orthorhombic Bi4CoCaAs4O16 (Pmmm) / ML-DD-r2SCANH with spin-orbit coupling / smallest vertical gap relative to the band gap Eg, both from DD-r2SCANH: 0.054 eV
trigonal Ga3In2N5 (P3m1) / ML-DD-r2SCANH with spin-orbit coupling / smallest vertical gap relative to the band gap Eg, both from DD-r2SCANH: 0.005 eV
orthorhombic Ta4ScCa2AsO16 (Cmcm) / ML-DD-r2SCANH with spin-orbit coupling / smallest vertical gap relative to the band gap Eg, both from DD-r2SCANH: 0.029 eV
ZnYON (Pmc21) / ML-DD-r2SCANH with spin-orbit coupling / smallest vertical gap relative to the band gap Eg, both from DD-r2SCANH: 0.043 eV